ML estimates.

We ran an ML model of the study of a defect (r2SCAN, against HSE06's band edges) on P on Se's site in ZnSe in P63mc (remark: further charges may be stable) and found that its mid-gap defect formation energy in the most favourable chemical-potential limit is 0.37 eV. When bismuth substituting for lead in cubic PbS in Fm-3m, No. 225 (at the chemical potential limit most favorable to the defect) is calculated with ML-r2SCAN+rVV10 with HSE06 band edges (remark: further charges may be stable), the formation energy for E_F in the middle of the band gap is -0.04 eV. We ran ML-r2SCAN+rVV10 with HSE06 band edges on silver on the zinc site in monoclinic AgZn2InSe4 in P2_1, No. 4 (at the chemical potential limit most favorable to the defect) (remark: further charges may be stable) and found that its formation energy for E_F in the middle of the band gap is 0.31 eV. We ran ML-r2SCAN with HSE06 band edges on boron substituting for carbon in antifluorite Mg2C (at the chemical potential limit most favorable to the defect) (remark: further charges may be stable) and found that its formation energy for E_F in the middle of the band gap is 1.71 eV.